Surrogate-model predictions

I41md NbP(001) on I4/mmm La2BiO2(101)
functional: ML-r²SCAN+rVV10
ideal work of separation: 2.32 J/m2

cubic Rb2Te(111) covered by cubic BeSe(111)A
functional: ML-r²SCAN+rVV10
ideal work of separation: 0.42 J/m2